Estimated by a model fitted to DFT

compound  space group  case  theory  binding energy (positive if bound) for Sr_Zr⁰ + Be_i²⁺ → (Sr_Zr-Be_i)²⁺ [eV]
ordered Hf0.5Zr0.5O2  Pc, No. 7  beryllium-strontium pair (Be_i–Sr_Zr), alloy in an ordered configuration  ML-HSE06 hybrid DFT  0.36